Surrogate-model predictions

hexagonal YB₂(101̄1)/cubic Ca(110) junction; surrogate r2SCAN+rVV10; separation work: 1.7 J m⁻²
face-centered cubic Pt(110)/cubic BaO(100) junction; surrogate r2SCAN+rVV10 (remark: this method failed a lab check: work of separation); separation work: 1.9 J m⁻²
face-centered cubic Rh(111)/tetragonal SrHBr(001) junction; surrogate r2SCAN+rVV10 (remark: this method failed a lab check: work of separation); separation work: 0.5 J m⁻²
P6222 NbGe2(10-10) on P42/mnm Ti2N(110); surrogate r2SCAN+rVV10; separation work: 4 J m⁻²
delafossite PtCoO₂(011̄2)/ε-GaSe(0001) junction; surrogate r2SCAN+rVV10 (remark: this method failed a lab check: work of separation); separation work: 0.4 J m⁻²
C11b TaNi₂(001)/tetragonal ZnGeAs₂(110) junction; surrogate r2SCAN+rVV10 (remark: this method failed a lab check: work of separation); separation work: 2.8 J m⁻²
Ce(001) on Co-ended CoSi(111) (FeSi structure); surrogate r2SCAN+rVV10 (remark: this method has passed no lab check, and failed one on pairs that react); ideal work of separation (W_sep): 3.5 J m⁻²
I4/mmm NbPd3(112) on Pmc21 AlInN2(010) [wurtzite (10-10)]; surrogate r2SCAN+rVV10 (remark: this method failed a lab check: work of separation); separation work: 3.4 J m⁻²
P-4m2 Ga2AsP(100) [zincblende (110)] on P-43m Cu3TaSe4(110); surrogate r2SCAN+rVV10; separation work: 0.9 J m⁻²
CsCl-type PrMg(110)/cubic RhSi(110) junction; surrogate r2SCAN+rVV10; separation work: 2.9 J m⁻²
NiAs-type RhTe(101̄1)/orthorhombic MoP₂(111) junction; surrogate r2SCAN+rVV10; separation work: 2.2 J m⁻²
tetragonal Hf₃Si₂(100)/rhombohedral BaTiF₆(101̄0) junction; surrogate r2SCAN+rVV10 (remark: this method failed a lab check: work of separation); separation work: 1.5 J m⁻²
Au(111) on YF₃(001) (β-YF3 structure); surrogate r2SCAN+rVV10 (remark: this method failed a lab check: a work of adhesion's change between two substrates); ideal work of separation (W_sep): 0.5 J m⁻²
fcc Cu(110)/monoclinic HfS₃(001) junction; surrogate r2SCAN+rVV10 (remark: this method failed a lab check: work of separation); separation work: 1.4 J m⁻²
anti-ThCr2Si2-type Gd₂BiO₂(103)/cubic TbHg(100) junction; surrogate r2SCAN+rVV10; separation work: 2 J m⁻²
Pd(001) on Re-ended ReB2(0001) (rhenium diboride structure); surrogate r2SCAN+rVV10 (remark: this method has passed no lab check, and failed one on pairs that react); ideal work of separation (W_sep): 4.6 J m⁻²
hexagonal Ti(0001)/orthorhombic Gd₃NbO₇(100) junction; surrogate r2SCAN+rVV10 (remark: this method failed a lab check: work of separation); separation work: 2.7 J m⁻²
cubic TbHg(110)/rhombohedral Al₂O₃(011̄2) junction; surrogate r2SCAN+rVV10 (remark: this method failed a lab check: work of separation); separation work: 1.6 J m⁻²
Pm-3m NdZn(110) on Fm-3m KI(100); surrogate r2SCAN+rVV10 (remark: this method failed a lab check: work of separation); separation work: 0.4 J m⁻²
orthorhombic NiSi(111)/cubic CuI(110) junction; surrogate r2SCAN+rVV10 (remark: this method failed a lab check: work of separation); separation work: 1.3 J m⁻²
Pm-3m YPd3(100) on Pm-3m ScF3(100); surrogate r2SCAN+rVV10 (remark: this method failed a lab check: work of separation); separation work: 1 J m⁻²
tetragonal AlInP₂(112) [zincblende (110)]/tetragonal AgInS₂(110) junction; surrogate r2SCAN+rVV10; separation work: 1.6 J m⁻²
β-Ta₂N(112̄1̄)/trigonal SiO₂(011̄1) junction; surrogate r2SCAN+rVV10 (remark: this method failed a lab check: work of separation); separation work: 1.9 J m⁻²
Pm-3m TiRe(100) on P42/mnm GeO2(100); surrogate r2SCAN+rVV10 (remark: this method failed a lab check: work of separation); separation work: 2.8 J m⁻²